Formula  Symmetry  Method  CBM effective mass [m_0]
C₄H₁₄Cl₄CuN₂  P2₁/c, monoclinic  ML-r2SCAN+rVV10  11
CsAc(SeO₄)₂  P-3, trigonal  ML-r2SCAN  0.6
Tl₂SnMgO₆  R3, rhombohedral  ML-r2SCAN  0.20
K₂TiH₅F  I4mm, tetragonal  ML-r2SCAN  1.8
BaPbLa₂Ga₂O₈  P2/m, monoclinic  ML-r2SCAN  0.9
Mn₁₂H₃₀Cl₂O₇  R3, rhombohedral  ML-r2SCAN+rVV10  3
Pr9NbZnHI3O16  P4322  ML-r2SCAN  3
Rb₂MnH₉  P-62m, hexagonal  ML-r2SCAN  4